These calculated values have been blurred a little, so none is exact

Formula	Space group	Case	Method	Remark	Result
AlN	P63mc	Ge migration by the interstitial mechanism, wurtzite, charge 0	approximate DFT-r2SCAN	-	migration energy for two-dimensional diffusion in the (0 0 1) plane 0.7 eV
monoclinic HfO2	P21/c	W on Hf's site next to a vacancy of O	approximate DFT-HSE06	-	(-/2-) level relative to the valence band maximum 4.8 eV
monoclinic ZrO<sub>2</sub>	P2<sub>1</sub>/c, monoclinic	Si<sub>Zr</sub> center	approximate DFT-HSE06	-	(+/0) level relative to the valence band maximum 1.02 eV
α-Al<sub>2</sub>O<sub>3</sub>	-	C<sub>Al</sub>-O<sub>i</sub>	approximate DFT-HSE06	some electrons of C_Al–O_i(-5) may be the host's own; C_Al–O_i(-5) may not be converged; the host may rearrange around C_Al(-3)	complex binding energy for C<sub>Al</sub>[3-] + O<sub>i</sub>[2-] ⇌ (C<sub>Al</sub>–O<sub>i</sub>)[5-] (positive if bound) 0.38 eV
gallium nitride (GaN)	-	Li<sub>Ga</sub>-Si<sub>Ga</sub>	approximate DFT-HSE06	-	complex binding energy for neutral defects (positive if bound) 3.55 eV
cubic In<sub>2</sub>O<sub>3</sub>	-	Si<sub>In</sub>-O<sub>i</sub>	approximate DFT-HSE06	-	complex binding energy for neutral defects (positive if bound) 1.29 eV
diamond-cubic Ge	Fd-3m	P on Ge's site next to Si on Ge's site	approximate DFT-HSE06	-	complex binding energy for Fermi level at the conduction band minimum (positive if bound) 0.23 eV